All values below are estimates from a machine-learned model of what the named method would give, not calculations or measurements. Some random noise has been added.

We consider one C atom in an interstitial position in the first coordination shell of one Pt atom in an interstitial position in bulk hexagonal BN, for which the ML-HSE06 binding energy (neutral pair relative to its separate neutral parts, positive if bound) is 4.5 eV.
ML-HSE06 | the Na_i defect bound to a complex of one vacancy and one B on adjoining lattice sites in germanium | neutral-interstitial binding energy | 2.3 eV
Property: relaxed work of adhesion; system: a layer of Cu(111) on a substrate of B-ended ZrB2(0001) (aluminium diboride structure) with S at a coverage of 1/2 ML sandwiched between them (remark: this method has passed no lab check, and failed one on pairs that react); ML-r2SCAN+rVV10 value: 0.78 J/m².
The short answer is that the ML-r2SCAN solute segregation energy (energy with the dopant at its preferred interface site less that with it in the semiconductor) for a substitutional Se atom in the interfacial region of ScSi/SiGe(001) (remark: an idealized interface) is -2.95 eV.
Going by ML-HSE06, the binding energy (neutral pair relative to its separate neutral parts, positive if bound) for the first-neighbour pair formed by interstitial C and Fe at a site normally held by Si in α-quartz SiO2 should be about 3.1 eV.
Using ML-r2SCAN+rVV10, we find that the work of separation (relaxed, with the impurity staying on whichever surface gives the lower energy) for the Sn(100)/TaN(001) (rock salt structure) interface with F at 0.70 monolayer coverage (remark: this method has passed no lab check, and failed one on pairs that react) is 0.5 J/m2.
